According to ML-r2SCAN+rVV10, K3Cl2Br (space group P213) has a predicted minimum direct band gap of 5.45 eV.
According to ML-HSE, KScNiBr3Cl3 (space group C2/m, No. 12) has a predicted minimum direct band gap of 3.95 eV.